Estimates, from a fitted model

For each compound: ML-estimated refractive index; ML-estimated thermal conductivity k [W/m·K]; ML-estimated melting temperature [kelvins]
Li2Mn2(WO4)3 = 2.09 2.47 1350
Ni10O20Pd2Si3 = 2.12 4.01 1652
Mg2H2Pt3SO11 = 2.05 3.33 1145
Mg2Ba2SSeO2 = 2.09 2.07 1667
Yb3BrS4 = 2.44 1.74 1753
Zn0.986Te0.755Ga0.0052Sb0.2538 = 3.03 4.80 1347
Lu2HgF8 = 1.57 1.39 1107
Cd0.7Mn0.3SbS2Cl = 2.73 0.70 868
Cs3V5S14 = 2.51 1.11 1043
GeS0.13Se0.87 = 3.87 1.31 853
Ba0.2944Sr0.33Ca0.35Ag0.0256F2 = 1.42 1.83 1427
In3AsSe3 = 2.86 1.50 1169
Sr0.25Ca0.75F2 = 1.43 4.18 1548
K2RbAlF6 (Fm-3m) = 1.37 1.54 1242
Sr3Ga2(OH)12 = 1.63 1.49 918
BaO3Ti0.59Zr0.41 = 2.28 4.50 2377
GaVSe4 = 3.09 1.87 1030
H2Se = 1.84 4.19 298
Cu2IrO4 = 2.97 6.0 1357
YB3F12 = 1.31 3.26 484
CsCuZr2F11 = 1.44 1.40 1004
K6Co3S2F24 = 1.34 1.28 712
Na2CdGeO4 = 1.69 4.11 1409
BeAlSnO4(OH) = 1.80 6.0 1635
Pb0.552Zn0.273Sr0.1697Ge0.0052F2 = 1.68 0.74 1004
InBP2 = 3.27 22.5 1405
Ba2YbAl2ClO6 = 1.75 2.40 2075
Na2Cd2Se3O12 = 1.69 2.20 970
NH4Hg0.95Cd0.05Br3 = 1.89 0.64 464
SrSc2O4 = 2.00 4.48 2392
NaErW2O8 = 2.04 2.71 1528
CaMg0.96Co0.04SiO4 = 1.62 2.94 1940